- chalcopyrite BeSnP2, Ga-on-Be substitution (GaBe): ML-r2SCAN with HSE06 band edges (remark: further charges may be stable) transition level below conduction band (0/-1) 0.01 eV